Surrogate-model predictions

In(101)/PbF₂(110) interface by surrogate r2SCAN+rVV10 (remark: this method failed a lab check: a work of adhesion's change between two substrates) -> work of separation 0.38 J/m²
SrTiN₂(001) (P4/nmm) on top of AgAuF₄(100) (I4/mcm) by surrogate r2SCAN+rVV10 -> work of separation 1.64 J/m²
ZnO(101̄0) (P6₃mc) on top of CuBSe₂(110) (I4̄2d) by surrogate r2SCAN+rVV10 -> work of separation 0.65 J/m²
Nb₂Se(100) (C2/m) on top of Pd₃Sn(110) (Pm3̄m) by surrogate r2SCAN+rVV10 -> work of separation 2.4 J/m²
La(111)/MgCO₃(101̄4) interface by surrogate r2SCAN+rVV10 (remark: this method failed a lab check: a work of adhesion's change between two substrates) -> work of separation 0.63 J/m²
NbRu(101) (P4/mmm) on top of TaP(001) (I4₁md) by surrogate r2SCAN+rVV10 -> work of separation 4.87 J/m²
CoGa(110) (Pm3̄m) on top of SiO₂(110) (I4̄2d) by surrogate r2SCAN+rVV10 (remark: this method failed a lab check: work of separation) -> work of separation 1.18 J/m²
Nb₅Si₃(110) (I4/mcm) on top of Ag(100) (Fm3̄m) by surrogate r2SCAN+rVV10 -> work of separation 2.51 J/m²
P6/mmm BaAg5(0001) on Pnma TiB(101) by surrogate r2SCAN+rVV10 -> work of separation 2.61 J/m²
Ta₂Se₃(101̄) (P2₁/m) on top of PtS(101) (P4₂/mmc) by surrogate r2SCAN+rVV10 (remark: this method failed a lab check: work of separation) -> work of separation 0.56 J/m²
Mg(101̄0) (P6₃/mmc) on top of TiB(001) (Pnma) by surrogate r2SCAN+rVV10 -> work of separation 2.76 J/m²
TiB₂(101̄2) (P6/mmm) on top of Ba₂ZnN₂(101) (I4/mmm) by surrogate r2SCAN+rVV10 (remark: this method failed a lab check: work of separation) -> work of separation 2.41 J/m²